# Approximate values from a learned model for known or invented materials (not simulated directly)

In2Hg2P2SeS in C2/c was studied in ML-DFT-HSE06, where its predicted band-gap energy equals 1.0 eV.